# Learned estimates of DFT results for possibly hypothetical materials

Within ML-r2SCAN, Ca₂ClO₄V in Pbcm (remark: without LO-TO splitting) is found to have a highest zone-center phonon frequency of 921 cm⁻¹.
A (103)-oriented surface of AgCdCuSnTe₄ in I-4 was studied in ML-r2SCAN+rVV10, where its surface energy equals 0.5 J/m².
GdFe3O6 in Cm was studied in ML-r2SCAN+rVV10, where its formation energy equals -2.2 eV per atom.
A (100)-oriented surface of Ca₁₂LaSr₃ in P4/mmm was studied in ML-r2SCAN, where its work function equals 2.8 eV.
Within ML-r2SCAN, a (001)-oriented surface of fcc indium is found to have a work function of 4.0 eV.
Within ML-r2SCAN, Ge18Si5 in I-43m is found to have a static dielectric constant of 16.
A (11-22)-oriented surface of OsSc₂Ta₃ in P6₃/mmc was studied in ML-r2SCAN, where its work function equals 3.7 eV.
Within ML-r2SCAN+rVV10, tricalcium tungstate (010) deposited on LuRh₂(111), coincidence cell 2 (remark: this method failed a lab check) is found to have a work of separation of 2.7 J/m².
Within ML-r2SCAN+rVV10, AgNPtSSr₂ in P4/nmm is found to have a formation energy of -1.0 eV per atom.
BiInTa₈ in I4mm was studied in ML-r2SCAN+rVV10, where its shear modulus equals 41 GPa.
Within ML-r2SCAN with HSE06's shift, P₂O₅-SiO₂-WO₃-MgO glass (35.2 mol% SiO₂, 12.7 mol% WO₃ and 11.3 mol% MgO, balance P₂O₅) (remark: a learned potential made the glass; this method failed a lab check) is found to have an estimated Tauc gap of 4.8 eV.
Within ML-r2SCAN, from the Fermi surface, Al₃CMg₅Nb₁₆Ta₁₅ in Pm is found to have a mean plasma frequency of 2.8 eV.
Within ML-r2SCAN+rVV10 with HSE06 band edges, palladium diselenide monolayer on a tungsten(110) electrode (remark: this method failed a lab check) is found to have an electron barrier of 1.1 eV.
Within ML-r2SCAN+rVV10 with HSE06 band edges, I4/mmm SrGa4(112) on P-4m2 Ga2AsP(100) [zincblende (110)] (remark: this method failed a lab check) is found to have an electron barrier of 1.2 eV.
Hf₂O₃₇Pb₃Sm₁₈ in P3m1 was studied in ML-r2SCAN (remark: without LO-TO splitting), where its highest zone-center phonon frequency equals 649 cm⁻¹.
ruthenium dioxide (101)/strontium orthovanadate (0001) was studied in ML-r2SCAN+rVV10 with HSE06 band edges (remark: this method failed a lab check), where its electron barrier equals 2.7 eV.
Within ML-r2SCAN, Mo₂₆Ta₉U in Immm is found to have a bulk modulus of 250 GPa.
Within ML-r2SCAN+rVV10, As₅₉Te₃₅Ti₆ glass (remark: a learned potential made the glass) is found to have a density of 5.2 g/cm³.
A (114)-oriented surface of AgCe₂O₂Se₂ in P-4m2 was studied in ML-r2SCAN, where its work function equals 4.3 eV.
crystalline titanium carbide/hafnium silicate was studied in ML-r2SCAN (remark: a learned potential made the glass; this method failed a lab check), where its effective work function equals 5.0 eV.
Within an ML model of the study of adsorption in HSE06+D4 (starting from r2SCAN's structures), a (110)-oriented surface of CoSn₂Zr in I4mm is found to have an adsorption energy of N by HSE06+D4 of -1.1 eV.
WSSe monolayer (Se side down) on a zinc(0001) electrode was studied in ML-r2SCAN+rVV10 with HSE06 band edges (remark: this method failed a lab check), where its electron barrier equals 0.8 eV.
ZnO-SnO₂-SiO₂-WO₃ glass (27 mol% SnO₂, 12 mol% SiO₂ and 8 mol% WO₃, balance ZnO) was studied in ML-r2SCAN with HSE06's shift (remark: a learned potential made the glass; this method failed a lab check), where its estimated Tauc gap equals 3.2 eV.
Sb₅₄S₂₈Ge₉Te₉ glass was studied in ML-r2SCAN+rVV10 (remark: a learned potential made the glass), where its density equals 5.1 g/cm³.